{"compound": "La2HgC2", "space_group": "C2/c, No. 15", "method": "ML-r2SCAN meta-GGA", "universal anisotropy index": 2.22}
{"compound": "MgSiSbP", "space_group": "Cc, No. 9", "system": "Si(Mg) defect, Δμ at the growth limit of lowest defect ΔH_f", "method": "ML-r²SCAN with HSE06 band edges", "remark": "further charges may be stable", "formation energy with Fermi level at valence band top (charge 0) [eV]": 2.05}
{"compound": "Rb4K2CuGe2O8", "space_group": "P42/mnm", "method": "ML-r2SCAN meta-GGA", "elastic constant (C13) [GPa]": 29}
{"compound": "CuFeW4O12", "space_group": "C2", "method": "ML-r²SCAN+U", "widest phonon gap [cm-1]": 29}
{"compound": "LaCu3YTc3O12", "space_group": "P2/c", "method": "ML-r²SCAN+U", "magnetisation [T]": 0.002}
{"compound": "CrMnFe2", "space_group": "P4/mmm, No. 123", "method": "ML-r2SCAN meta-GGA", "unscreened plasma energy of free electrons [eV]": 3.76}
{"compound": "Rb2OsF8", "space_group": "Imm2", "method": "ML-r2SCAN meta-GGA", "density [g/cm³]": 4.59}
{"compound": "Ca4Zr2Al", "space_group": "R-3m", "method": "ML-r2SCAN meta-GGA", "universal anisotropy index": 1.14}
{"compound": "Ba7Ho7Al2Ge2O28", "space_group": "P1, No. 1", "method": "ML-r2SCAN meta-GGA", "density [g/cm³]": 7.10}
{"compound": "Zr4AuC2", "space_group": "Cmcm, No. 63", "method": "ML-r2SCAN meta-GGA", "interband ε2 (3 eV)": 11.9}
{"compound": "Sc3Pd2Ga4", "space_group": "C2/m, No. 12", "method": "ML-r2SCAN meta-GGA", "interband ε2 (1 eV)": 37.1}
{"compound": "Ca2LaInBi", "space_group": "P4/mmm, No. 123", "method": "ML-r²SCAN+rVV10", "elastic constant (C33) [GPa]": 78}